Estimated by a model fitted to DFT

zinc-blende GaAs (space group F-43m), Ge on Ga's site next to S on As's site; estimated HSE06; binding energy (positive if they attract) (Ge_Ga(+1) + S_As(+1) + 2 e⁻ → Ge_Ga–S_As(0)) 0.26 eV